Estimates from a network trained on simulations for materials that may not exist:

crystal	symmetry	method	result
Ga2O7Si2	C2/m	ML-r2SCAN+rVV10, averaged at 300 K	direction-averaged hole mass 3.7 m₀
ClCuSeTe	P21/c	ML-r2SCAN+rVV10	hole eff. mass 2.34 m₀
C4H14Br2NO8Lu	P21	ML-r2SCAN+rVV10	hole eff. mass 8.2 m₀
HfP11S40Y7	I41/acd	ML-DFT-r2SCAN	hole eff. mass 6.5 m₀
Li4Si6B6S17	P4/m	ML-DFT-r2SCAN	hole eff. mass 2.79 m₀
C11H10O3N2S	Cm	ML-r2SCAN+rVV10	hole eff. mass 7.9 m₀
Br4Cs4I7In2Tl5	I4/mmm	ML-r2SCAN+rVV10	hole eff. mass 0.298 m₀
NaTlB2Br8	C2/m	ML-r2SCAN+rVV10	hole eff. mass 2.80 m₀
C4Cs2N4Pt	Imma	ML-DFT-r2SCAN	hole eff. mass 1.61 m₀
LiSr2Nb3O10	I-4m2	ML-DFT-r2SCAN	hole eff. mass 3.02 m₀
rubidium tin trichloride (RbSnCl3)	P21	ML-r2SCAN+rVV10	hole eff. mass 1.05 m₀
AlLiMg2S4	Pmn21	ML-r2SCAN+rVV10	hole eff. mass 2.18 m₀
O16Sr3Te4Zn	P-1	ML-DFT-r2SCAN	hole eff. mass 7.2 m₀
BiPdSc2O6	R3	ML-DFT-r2SCAN	hole eff. mass 6.9 m₀
GaRbSe3	Cc	ML-r2SCAN+rVV10	hole eff. mass 1.65 m₀
In6O28Pb4Sn7	Pnma	ML-r2SCAN+rVV10	hole eff. mass 4.1 m₀
C16H17AlBrNS	P-1	ML-r2SCAN+rVV10	hole eff. mass 8.5 m₀
CrLiO12V4	C2/c	ML-r2SCAN+U	hole eff. mass 12.9 m₀
Ac6Co2Mn3O18Ti	P1	ML-r2SCAN+U	hole eff. mass 0.94 m₀
AgPdRhO4	Imma	ML-DFT-r2SCAN	hole eff. mass 2.84 m₀
Be6SiCl4F12	I-43m	ML-DFT-r2SCAN	hole eff. mass 11.3 m₀
Ba3HfLi5O12Y3	P-3m1	ML-DFT-r2SCAN	hole eff. mass 2.34 m₀
AgEr2NaP4S12	Pma2	ML-r2SCAN+rVV10	hole eff. mass 3.3 m₀
Cs2K6Rb4In3GaAs8	Pbcm	ML-r2SCAN+rVV10	hole eff. mass 2.35 m₀
N10Si7Sr	Pc	ML-DFT-r2SCAN	hole eff. mass 3.08 m₀
ClFrINa	Immm	ML-r2SCAN+rVV10	hole eff. mass 2.03 m₀
K2MgS4Si	P42/mcm	ML-r2SCAN+rVV10	hole eff. mass 1.58 m₀
Cl4Mg3S3	Cm	ML-r2SCAN+rVV10	hole eff. mass 2.55 m₀
AlGeH4NpO4	Cc	ML-r2SCAN, averaged at 300 K, over all directions	direction-averaged hole mass 33 m₀
SrCaCu2As2	P-3m1	ML-r2SCAN+rVV10	hole eff. mass 0.190 m₀
La3O7Re	Cmcm	ML-DFT-r2SCAN	hole eff. mass 5.2 m₀
H19C11SeIN4	P1	ML-r2SCAN+rVV10	hole eff. mass 8.2 m₀